# Approximate values from a learned model

ML-HSE06 predicts that tetragonal Fr₂CrF₅ (P4/mmm, No. 123) has an ion-clamped dielectric constant of 2.25. ML-r2SCAN+rVV10 predicts that cubic Ca₆SnSe₈ (F4̄3m, No. 216) has a K0 of 36.3 GPa. ML-r2SCAN gives rhombohedral Pb₃SnTe₄ (R3̄m, No. 166) a static k value of 204. ML-r2SCAN gives BeCu on top of N-terminated diamond(001) an interfacial energy per unit area (γ_int) of 2.04 J/m^2. ML-r2SCAN+rVV10 with HSE06 band edges predicts that I-42d CuGaSe2(101) on R-3 CaPdF6(10-11), fit 2 has a VBO (CuGaSe₂ relative to CaPdF₆) of 3.19 eV. ML-r2SCAN+rVV10 gives a pair of Sb_Cd and Cd_Sb antisite defects in rhombohedral SbCdTe₃ (R3̄, No. 148) (charge: 0) a swap energy ΔE_swap for two nearby atoms of 0.51 eV. ML-r2SCAN gives amorphous Nb₀.₈₈K₀.₁₂O₂.₂₆ (remark: a learned potential made the glass) an ε(0) of 22.2. ML-r2SCAN gives cubic Li₂NiGa (F4̄3m, No. 216) an electron-phonon resistivity at 300 K of 8.1 μΩ-cm. ML-r2SCAN with HSE06's shift gives amorphous Si₀.₄₄Ta₀.₃₁W₀.₂₅O₂.₄₀₅ (remark: a learned potential made the glass; this method failed a lab check) a predicted optical band gap (Tauc) of 4.42 eV. an ML model of a dielectric-dependent hybrid+SOC predicts that the junction between PbSnO₃ and BaGeO₃ grown on PbZr₀.₅Ti₀.₅O₃(001) (remark: this method failed a lab check) has a VBO (PbSnO₃ relative to BaGeO₃) of 0.37 eV. ML-HSE06 gives amorphous Ga₀.₈₂Sr₀.₁₁Ti₀.₀₇O₁.₄₈ (remark: a learned potential made the glass) a predicted E_gap (incl. tail states) of 4.27 eV. ML-DD-RSH-CAM gives a nitrogen atom occupying a beryllium lattice site in monoclinic BaBeTe₂ (C2/c, No. 15) (remark: further charges may be stable) an acceptor ionization energy (0/−) of 0.91 eV.